Rough figures, taken from calculations and perturbed at random.

Next is a solid solution of yttrium in copper at a temperature of 450 K, where approximate r2SCAN puts the solute segregation energy at the strongest trapping site at about -1.65 eV.
[approximate r2SCAN] The solute segregation energy at the strongest trapping site for a solid solution of silver in iridium at a temperature of 850 K is about -0.70 eV.
At the approximate r2SCAN level, the solute segregation energy at the strongest trapping site for the Sn impurity in HCP Co at T = 700 K is -0.1 eV.
The predicted solute segregation energy at the strongest trapping site for Ga in Ru at 800 K, using approximate r2SCAN, is about -0.74 eV.
Based on approximate r2SCAN, the solute segregation energy at the strongest trapping site for a solid solution of potassium in cobalt at a temperature of 400 K is estimated at about -3.17 eV.
With exchange and correlation described by approximate r2SCAN, the solute segregation energy at the strongest trapping site for S in Ni at 550 K is -1.98 eV.
The approximate r2SCAN solute segregation energy at the strongest trapping site for a solid solution of osmium in gold at a temperature of 900 K is about -0.18 eV.
If you need the solute segregation energy at the strongest trapping site for I in Pt at 450 K, approximate r2SCAN gives -1.21 eV.
This section concerns a solid solution of tellurium in cobalt at a temperature of 800 K, whose solute segregation energy at the strongest trapping site in approximate r2SCAN is -1.1 eV.
[approximate r2SCAN] The solute segregation energy at the strongest trapping site for a solid solution of niobium in molybdenum at a temperature of 500 K is -0.49 eV.
In this work, the solute segregation energy at the strongest trapping site for H in Mo at 600 K at the approximate r2SCAN level is -0.8 eV.
Property: solute segregation energy at the strongest trapping site; system: Zn in Al at 850 K; approximate r2SCAN value: about -0.03 eV.
Estimated solute segregation energy at the strongest trapping site for a solid solution of magnesium in iridium at a temperature of 850 K (approximate r2SCAN): -0.4 eV.
As for S in Pd at 700 K, the solute segregation energy at the strongest trapping site with approximate r2SCAN comes out at about -1.3 eV.
Here the solute segregation energy at the strongest trapping site for a solid solution of bromine in titanium at a temperature of 750 K is given by approximate r2SCAN as -1.0 eV.
According to approximate r2SCAN, the solute segregation energy at the strongest trapping site for Na in Au at 400 K equals about -0.1 eV.
What does approximate r2SCAN give for the solute segregation energy at the strongest trapping site of a solid solution of selenium in aluminum at a temperature of 600 K? -1.18 eV.
For a solid solution of aluminum in copper at a temperature of 850 K, the solute segregation energy at the strongest trapping site at the approximate r2SCAN level of theory is -0.22 eV.
